Estimates, from a fitted model

# ML-estimated c-axis lattice constant [Angstrom]; ML-estimated Young's modulus [GPa]; ML-estimated thermal conductivity κ [W/(m K)]
SmIn2BrO4 [P4/mmm] | 9.54 105 3.0
Ag8Tl10Ir [P4/nnc] | 8.63 42.0 15
LuZnCuSb2 [P-3m1] | 7.69 84 2.2
CsBaC6N3O3 [R-3] | 17.53 26.2 1.5
K3InP2O8 [P-3m1] | 9.25 74 1.9
LuZrP [I4/mmm] | 12.89 160 16
GdSiPd [P-6m2] | 5.95 127 9
Cu2NiBi [I-4m2] | 7.06 93 32